Neural-network predictions for possibly hypothetical materials:

PbAg6Cl8 in R-3c, No. 167
functional: ML-r²SCAN
estimated VBM–CBM gap: 2.3 eV

Sn2Cu5Mn in Amm2, No. 38
functional: ML-r²SCAN
estimated VBM–CBM gap: 0.0 eV

Ga3Au2Pd in Pmc21, No. 26
functional: ML-r²SCAN
plasma frequency ωp: 5.3 eV

Sr2Fe6Ni6H6Pt3 in Cm, No. 8
functional: ML-HSE06
estimated VBM–CBM gap: 0.0 eV

CaMgO2 in Pnma, temperature: 300
functional: ML-r²SCAN
r2SCAN-BTE orientationally averaged lattice thermal conductivity at room temperature in the isotopically pure limit: 8 W/m-K

(001)-oriented Nb2Ba2SrO6 surface in P4/mmm, No. 123
functional: ML-r²SCAN
electron work function: 1.8 eV

(100)-oriented BeSiAsSb surface in I212121, No. 24, from the bulk band edges
functional: ML-HSE06
VBM depth below vacuum: 5.0 eV

RbNaAs3 in Fmmm
functional: ML-r2SCAN+rVV10
ΔHf: -0.5 eV/atom

amorphous AgS (atomic ratio Ag:S = 35:65)
functional: ML-r2SCAN with HSE06's shift
remark: a learned potential made the glass; this method failed a lab check
estimated Tauc-plot optical bandgap: 1.2 eV

Ba in Al at 550 K
functional: ML-r²SCAN
free energy of grain boundary segregation: -2.2 eV

C13H12AgN3S2 in P-1, No. 2
functional: ML-HSE06
estimated VBM–CBM gap: 3.5 eV

Bi2SrO4 in C2/m, No. 12, migration of the strontium vacancy, ion charge: 2, path: the easiest
functional: ML-HSE06 on a learned potential's paths
diffusion energy barrier: 0.8 eV

amorphous MgNiGeSb (atomic ratio Mg:Ni:Ge:Sb = 24:12:30:34)
functional: ML-r2SCAN+rVV10
remark: a learned potential made the glass
formation energy: -0.1 eV/atom

Be4AgCr in P-3m1, No. 164
functional: ML-r²SCAN
G: 102 GPa

FeAl6(111) [Cmcm] deposited on sodium oxide (111) [Fm-3m]
functional: ML-r2SCAN+rVV10 with HSE06 band edges
remark: this method failed a lab check
n-type Schottky barrier height: 0.6 eV

InBP2 in F-43m
functional: ML-r2SCAN+rVV10
r2SCAN-BTE orientationally averaged lattice thermal conductivity at room temperature in the isotopically pure limit: 35 W/m-K

boron arsenide (001) covered by ZrPt3
functional: ML-r²SCAN
interface energy E_int: 1.1 J/m2

amorphous Zn0.6Hf0.4O1.4 on SiGe
functional: ML-r2SCAN with hybrid band edges
remark: a learned potential made the glass; this method failed a lab check
conduction band lineup (Zn0.6Hf0.4O1.4 measured from SiGe): 0.8 eV

Nb0.8Zr0.2O2.4/silicon heterojunction
functional: ML-r2SCAN with hybrid band edges
remark: a learned potential made the glass; this method failed a lab check
conduction band lineup (Nb0.8Zr0.2O2.4 measured from Si): 0.3 eV

MoMn2O6 in Cm, No. 8
functional: ML-HSE06
estimated VBM–CBM gap: 2.0 eV

Y6AsS5 in C2/m, No. 12
functional: ML-r²SCAN
ΔHf: -2.2 eV/atom

I4/mmm Ba2ZrS4(001) on Amm2 BaTiO3(010)
functional: ML-r2SCAN+rVV10 with HSE06 band edges
valence band lineup (Ba2ZrS4 measured from BaTiO3): 1.8 eV

Sc6Cs2Se9 in P-31m, No. 162
functional: ML-r²SCAN
estimated VBM–CBM gap: 0.0 eV

strontium zirconate/KxAg1−xNbO3 (x = 0.5) heterojunction on a (001) LaAl0.5Y0.5O3 substrate
functional: an ML model of a dielectric-dependent hybrid with spin–orbit coupling
remark: this method failed a lab check
valence band lineup (SrZrO3 measured from K0.5Ag0.5NbO3): -0.9 eV

CdMg2O3 in Cc, (010) surface
functional: ML-r²SCAN
VBM depth below vacuum: 5.7 eV

ordered Si0.5Ge0.5H3F in C2, No. 5
functional: ML-optB86b-vdW
ΔHf: -0.7 eV/atom

(111)-oriented ordered MgSe0.5S0.5 surface in P-4m2, No. 115
functional: ML-r²SCAN
specific surface energy: 0.7 J/m2

amorphous As58P42
functional: ML-r2SCAN+rVV10
remark: a learned potential made the glass
formation energy: 0.1 eV/atom

La6As5Se in C2/m, No. 12
functional: ML-r²SCAN
plasma frequency ωp: 2.8 eV

(001)-oriented RuAsS surface in P21/c, No. 14, from the bulk band edges
functional: ML-r²SCAN
VBM depth below vacuum: 5.4 eV

aluminum(100) [Fm-3m] deposited on MgAl2C2(0001) [P-3m1]
functional: ML-r2SCAN+rVV10 with HSE06 band edges
remark: this method failed a lab check
n-type Schottky barrier height: 1.7 eV

Al2P2Se6 in P21/c, Se vacancy
functional: ML-r2SCAN+rVV10 with HSE06 band edges
remark: further charges may be stable
E(+/0) - E_VBM: 0.3 eV